crystal & functional & remark & electron barrier height [eV] \\
\hline
Ti$_4$P$_3$–Ga$_2$AsSb(110) interface & ML-r²SCAN with HSE06 band edges & this method failed a lab check & 0.11 \\
Y$_3$Si$_5$–β-Ga$_2$O$_3$(001) interface & ML-r²SCAN with HSE06 band edges & this method failed a lab check & -0.10 \\
CuZn on Si(111), with segregated Mo & ML-r²SCAN with HSE06 band edges & this method failed a lab check & 0.57 \\
VNi$_2$–diamond(100) interface & ML-r²SCAN with HSE06 band edges & this method failed a lab check & 4.07 \\
YGa–CdSe(000-1) interface & ML-r²SCAN with HSE06 band edges & this method failed a lab check & -0.19 \\
Pd$_3$Sn–β-Ga$_2$O$_3$(-201) interface & ML-r²SCAN with HSE06 band edges & this method failed a lab check & 0.96 \\
TiCu–Si(100) interface, with segregated Sc & ML-r²SCAN with HSE06 band edges & this method failed a lab check & 0.27 \\
PtZn–InP(110) interface & ML-r²SCAN with HSE06 band edges & this method failed a lab check & 0.32 \\